| Compound | Functional | Remark | Separation work [J m⁻²] |
|---|---|---|---|
| P42/mnm TiO2(100) on Pmn21 AgCd2AlSe4(100) | ML-r²SCAN+rVV10 | this method failed a lab check | 0.42 |
| hexagonal Ta3AlC2(0001)/tetragonal ZrS(001) interface, lattice match 2 | ML-r²SCAN+rVV10 | this method failed a lab check | 2.56 |
| hexagonal Ti(0001)/orthorhombic ZnSiN2(010) interface | ML-r²SCAN+rVV10 | this method failed a lab check | 3.84 |
| fcc Pd(111)/monoclinic Ta2O5(110) interface | ML-r²SCAN+rVV10 | this method failed a lab check | 1.27 |
| cubic AgCl(100)/tetragonal SrMoO4(001) interface | ML-r²SCAN+rVV10 | this method failed a lab check | 0.67 |
| tetragonal MnAl(001)/rhombohedral RbHoSe2(0001) interface, lattice match 2 | ML-r²SCAN+rVV10 | this method failed a lab check | 0.27 |
| C2/m Pt3Si(10-1) on F-43m AlAs(110) | ML-r²SCAN+rVV10 | this method failed a lab check | 1.99 |
| hexagonal Nb4AlC3(0001)/cubic BaS(100) interface | ML-r²SCAN+rVV10 | this method failed a lab check | 1.20 |
| Im-3m Li(110) on Pbcn AlTaO4(010) | ML-r²SCAN+rVV10 | this method failed a lab check | 1.58 |
| Pnma Ca2Ge(100) on Cmc21 Si2N2O(010) | ML-r²SCAN+rVV10 | this method failed a lab check | 2.50 |
| rhombohedral RbHoS2(11-20)/kesterite Cu2ZnSnS4(001) interface, lattice match 3 | ML-r²SCAN+rVV10 | this method failed a lab check | 0.97 |
| layered LiNbO2(0001)/rhombohedral Al2O3(0001) interface, lattice match 4 | ML-r²SCAN+rVV10 | this method failed a lab check | 2.29 |
| fcc Au(100)/tetragonal CuGaS2(110) interface | ML-r²SCAN+rVV10 | this method failed a lab check | 1.09 |
| orthorhombic TiSi(210)/ferroelectric orthorhombic HfO2(110) interface | ML-r²SCAN+rVV10 | this method failed a lab check | 1.71 |
| WC-type ZrTe(10-11)/trigonal Sb2Te(0001) interface | ML-r²SCAN+rVV10 | this method failed a lab check | 1.51 |
| P-4m2 InGaSb2(100) [zincblende (110)] on Fm-3m ScB12(110), fit 2 | ML-r²SCAN+rVV10 | this method failed a lab check | 1.72 |
| orthorhombic AuSn4(010)/AuCu3-type TmIn3(100) interface | ML-r²SCAN+rVV10 | this method failed a lab check | 1.51 |
| trigonal Ag2BaS2(0001)/InSe(0001) [P6_3/mmc] interface | ML-r²SCAN+rVV10 | this method failed a lab check | 0.45 |
| hexagonal La(0001)/thortveitite-type Lu2Si2O7(110) interface | ML-r²SCAN+rVV10 | this method failed a lab check | 1.20 |
| hexagonal V2AlC(0001)/hexagonal Hf3Al3C5(0001) interface | ML-r²SCAN+rVV10 | this method failed a lab check | 3.89 |
| P-3m1 MgBr2(0001) on I4/mmm K2HgO2(110) | ML-r²SCAN+rVV10 | this method failed a lab check | 0.20 |
| fcc Au(111)/hexagonal Tc(0001) interface | ML-r²SCAN+rVV10 | this method failed a lab check | 3.40 |
| fcc Pt(110)/rhombohedral LaAlO3(10-14) interface | ML-r²SCAN+rVV10 | this method failed a lab check | 1.73 |
| rhombohedral Ga2O3(0001)/rhombohedral AlF3(01-12) interface | ML-r²SCAN+rVV10 | this method failed a lab check | 0.92 |